These calculated values have been blurred a little, so none is exact

crystal; space group; case; theory; remark; result
bixbyite In2O3; -; Ge on In's site next to interstitial F; approximate HSE06; Ge_In–F_i can rearrange into a lower defect; CBM-referenced depth of ε(+1/0) 2.08 eV
ZrSiO4; I41/amd; vacancy on the O sublattice adjacent to La substituting for Zr; approximate HSE06; -; charge transition level (+2/+1) below the conduction band minimum 6.43 eV
monoclinic ZrO2; P21/c; Ta substituting for Zr next to the O_i defect; approximate HSE06; Ta_Zr–O_i(+1) is lower with its parts further apart; +1/-1 thermodynamic level below the CBM 3.46 eV
monoclinic HfO2; -; complex of one La atom in place of a host Hf atom and one Y atom in place of a host Hf atom at nearest-neighbour separation; approximate HSE06; "the host may rearrange around La_Hf–Y_Hf(+1); a lower state of La_Hf–Y_Hf(+1) may be missing; the host may rearrange around La_Hf–Y_Hf(0)"; charge transition level (+1/0) below the conduction band minimum 4.98 eV